Output of a DFT surrogate for materials that may not exist (not simulated directly)

[ML-DFT-r2SCAN] a-Hf₃₆W₂₇Zr₃₇ (remark: a learned potential made the glass): density ρ = 12.0 g/cm³
[ML-r2SCAN+rVV10] melt-quenched amorphous Bi₀.₈₉Si₀.₁₁OxNy (N/(N+O) = 0.41) (remark: a learned potential made the glass): density ρ = 7.7 g/cm³
[ML-r2SCAN+rVV10] melt-quenched amorphous Ti₀.₇₉Nb₀.₁₆Si₀.₀₅O₂.₀₈ (remark: a learned potential made the glass): density ρ = 4.0 g/cm³
[ML-r2SCAN+rVV10] amorphous Sb36Ga17Te47 (remark: a learned potential made the glass): density ρ = 5.7 g/cm³
[ML-r2SCAN+rVV10] melt-quenched amorphous GeO₂-SiO₂-Bi₂O₃-TiO₂ (20 mol% SiO₂, 11.6 mol% TiO₂ and 5.3 mol% Bi₂O₃, balance GeO₂) (remark: a learned potential made the glass): density ρ = 3.8 g/cm³
[ML-DFT-r2SCAN] a-B₁₇Fe₇₆P₇ (remark: a learned potential made the glass): density ρ = 7.2 g/cm³
[ML-r2SCAN+rVV10] amorphous Ag63La37 oxide (remark: a learned potential made the glass): density ρ = 7.0 g/cm³
[ML-r2SCAN+rVV10] melt-quenched amorphous In₀.₅₃Sn₀.₄Ga₀.₀₇O₁.₇ (remark: a learned potential made the glass): density ρ = 6.7 g/cm³
[ML-r2SCAN+rVV10] amorphous Si59Zr29C12 oxynitride with 49% N (remark: a learned potential made the glass): density ρ = 3.7 g/cm³
[ML-r2SCAN+rVV10] amorphous In38Sn30Al22Ag10 oxide (remark: a learned potential made the glass): density ρ = 6.2 g/cm³
[ML-r2SCAN+rVV10] melt-quenched amorphous In₀.₈₉Mg₀.₁₁O₁.₄₄₅ (remark: a learned potential made the glass): density ρ = 6.6 g/cm³
[ML-r2SCAN+rVV10] amorphous Sb33Ge7Se60 (remark: a learned potential made the glass): density ρ = 5.0 g/cm³